Estimates, from a fitted model

For each compound: ML-estimated band gap E_g [eV]; ML-estimated melting point [K]; ML-estimated ΔH_f [eV per atom]
Mg2MnWO6: 2.63 1783 -2.6
Tl2Te0.6Se0.4I6: 1.44 614 -0.32
Na3PSe3O: 2.86 821 -1.2
Ag2HgPbI4Br2: 2.21 616 -0.49
Cs0.99K0.01CdCl3: 4.92 834 -1.8
Rb2HfSeO6: 3.96 1517 -2.2
Lu2Si2Ni2O9: 4.38 2021 -2.9
Re2.91Tc0.09Se7Br7: 1.17 684 -0.39
Cu2SeO3: 2.48 898 -0.76
Ca2Mg0.3Ni0.7TeO6: 3.75 1910 -2.4
LiAg9Te5: 0.47 1069 -0.22
In0.96Al0.04N: 1.05 1653 -0.14
LiTlTe: 1.12 815 -0.64
tetragonal SnLi2GeSe2.4S1.6 (space group I-42m): 1.83 977 -0.8
AgInSiSe4: 2.17 1080 -0.53
Ga5P3O3: 2.27 1432 -1.3